Estimated by a model fitted to DFT

crystal, space group, case, method, result
Si, Fd-3m, "+1 state of Ni in interstitial configuration, diamond-cubic", ML-estimated HSE06, long-range migration barrier 0.22 eV
LiTaO3, -, "+5 state of interstitially diffusing Nb, rhombohedral", ML-HSE06, migration energy 3.92 eV
bixbyite Sc2O3, -, "W_Sc + V_Sc complex, q = 0", surrogate r2SCAN, diffusion barrier 3.37 eV
HfO2, Pca21, "W_i in charge state +1, polar orthorhombic", ML-predicted r2SCAN, migration barrier 2.54 eV
TiO2, I41/amd, "P on O moving with a neighbouring V_O [+1], anatase", ML-HSE06, migration barrier 2.11 eV
C, -, "-2 state of Pd on the C site paired with a C vacancy, diamond-cubic", surrogate r2SCAN, long-range migration barrier 8.13 eV
HfSiO4, -, "+3 state of Ru on interstitial sites, zircon-type", surrogate HSE06, hopping barrier for long-range diffusion 1.51 eV
SiC, P63mc, "F hopping via vacancies, 4H, on C's site, paired with a vacancy of C, charge 0", surrogate r2SCAN, migration barrier 3.47 eV
ZnS, F-43m, "Ge_int^0, zinc-blende", ML-r2SCAN, hopping barrier for long-range diffusion 0.75 eV
rock-salt MgO, -, Lu_i with charge +3, ML-estimated r2SCAN, diffusion barrier 3.6 eV
Pt, Fm-3m, "Pd migration by the vacancy mechanism, fcc, on Pt's site, paired with a vacancy of Pt", estimated r2SCAN, migration barrier 1.39 eV
Y2O3, Ia-3, "P on Y moving with a neighbouring V_Y [-1], bixbyite", estimated r2SCAN, migration barrier 2.91 eV